# Properties predicted by machine learning for real and hypothetical materials

[ML-r2SCAN] rhodium containing dissolved scandium at 750 kelvin: free energy of solute segregation to grain boundaries = -0.4 eV